ML-r2SCAN gives a-SiBNH (atomic ratio Si:B:N:H = 80:8:6:6, mass density 2.233 g cm⁻³) (remark: a learned potential made the glass) a static dielectric constant of 17.

ML-r2SCAN gives Ba4SrLa3InO11 (Cmc21, #36) a modulus of elasticity in shear of 35 GPa.

ML-r2SCAN+rVV10 with HSE06 band edges predicts that monolayer phosphorene on VS2 (remark: this method failed a lab check) has an n-SBH of 1.3 eV.

ML-r2SCAN predicts that the neutral palladium vacancy (V_Pd) in Zr5PdIn3 (P63/mcm, #193) (Pd-rich) has a formation energy of 1.9 eV.

ML-r2SCAN predicts that amorphous SiO2/HfO2 with an oxide layer of 50% Ba and 50% Mo (remark: a learned potential made the glass; this method failed a lab check; the HfO2 is largely crystalline) has a ΔV_th of -0.85 V.

ML-r2SCAN gives the La–Ni antisite pair in La3NiAl4 (Pmmn, #59) (charge: 0) an energy required to interchange two atoms on nearby lattice sites of 2.7 eV.

ML-r2SCAN predicts that a-Nb0.45Si0.43Sc0.12O2.17 (remark: a learned potential made the glass) has a formation energy per atom (ΔE_f) of -2.9 eV per atom.

ML-HSE06 predicts that the arsenic self-interstitial (As_i) in Al2AsN (P-4m2, #115) (remark: further charges may be stable) has a (+1/0) defect level above the top of the valence band of 0.8 eV.